Compound & Space group & Case & Theory & Remark & Result \\
\hline
non-crystalline Si$_{0.36}$Ni$_{0.35}$N$_{0.23}$C$_{0.06}$ (ρ = 2.465 g/cm³) & - & - & ML-r²SCAN+rVV10 & a learned potential made the glass & formation energy -0.28 eV/atom \\
Re$_{8}$Sb(110) slab & I4/mmm & - & ML-r2SCAN & - & surface energy 2.12 J/m2 \\
Mg$_{7}$CaPt$_{2}$O$_{12}$ (magnesium calcium platinum oxide) & R32 & - & ML-r2SCAN & - & static dielectric constant 11.0 \\
BaCo$_{2}$Ga$_{2}$ intermetallic & Fddd & (111) surface & ML-r2SCAN & - & surface energy 0.85 J/m2 \\
Os$_{4}$Ru$_{4}$Sc$_{3}$SnTi$_{4}$(331) slab & Fm-3m & - & ML-r2SCAN & - & surface energy 2.63 J/m2 \\
Ag$_{2}$CdSSe$_{3}$Si & Cm & fluorine substituting for selenium (F$_{Se}$) & ML-DD-RSH-CAM & further charges may be stable & transition level above valence band (+1/0) 1.87 eV \\
InBe$_{3}$N$_{4}$ (indium beryllium nitride) & Pnma & - & ML-r²SCAN+rVV10 & - & predicted band gap 0.00 eV \\
orthorhombic Sr$_{2}$Ta$_{2}$O$_{7}$(010) deposited on cubic GaSb(110) & - & - & ML-r²SCAN+rVV10 with HSE06 band edges & - & valence offset (film less substrate) -3.87 eV \\